Task: estimate the ML-r2SCAN and r2SCAN+rVV10 result for Sc6AgPPt3S15 (space group P21/c).
Answer: ε(0) 16.0

Task: estimate the ML-HSEsol result for Na2SiS3 (space group P21/c).
Answer: ε(0) 7.5

Task: estimate the ML-r²SCAN result for Fe2(PO4)(OH)3 (space group C2/m).
Answer: ε(0) 10.2

Task: estimate the ML-r2SCAN+U+rVV10 and HSE06 result for Na3MgMn6Br17 (space group P1).
Answer: ε(0) 7.7

Q: What does ML-HSE06 give for RaCrNF5 (space group Pmn21)?
A: The ε(0) is 7.3.

Q: What does ML-r²SCAN give for BaNaCo3O5 (space group F222)?
A: The ε(0) is 15.2.

Q: What does ML-r²SCAN give for Na8LiSr(CN2)5(N3) (space group P4/mmm)?
A: The ε(0) is 9.1.

Q: What does ML-r²SCAN give for TlCaP3O9 (space group P-6c2)?
A: The ε(0) is 8.0.

Q: What does ML-r²SCAN give for BaNH (space group Pnma)?
A: The ε(0) is 37.9.

Q: What does ML-r²SCAN give for Be3Al3CdGa3TeSe12 (space group R3m)?
A: The ε(0) is 9.6.

Q: What does ML-r2SCAN+U+rVV10, with HSE06's ε∞ give for Dy2W3O12 (space group C2/c)?
A: The ε(0) is 11.3.

Task: estimate the ML-r²SCAN result for K2TeO4 (space group Pnma).
Answer: ε(0) 6.6

Task: estimate the ML-r²SCAN result for MgTiNi2Sb2 (space group I-42d).
Answer: ε(0) 26.1

Task: estimate the ML-r2SCAN and r2SCAN+rVV10 result for C12H17OP (space group P21).
Answer: ε(0) 3.62

Task: estimate the ML-r2SCAN+U and HSE06 result for FeSn(SO4)3 (space group R3c).
Answer: ε(0) 7.1

Q: What does ML-r2SCAN+U, with HSE06's ε∞ give for Pb2MnSiO5 (space group P-1)?
A: The ε(0) is 19.8.